Machine-learning estimates, not calculations

formula & functional & remark & work of separation [J/m²] \\
\hline
rhombohedral Ba$_3$Nb$_2$O$_8$(0001) with a cubic YB$_6$(111) overlayer & ML-predicted r2SCAN+rVV10 & this method failed a lab check: work of separation & 1.08 \\
P6/mmm YbSi2(10-11) on Fm-3m HfC(100) & ML-predicted r2SCAN+rVV10 & - & 1.62 \\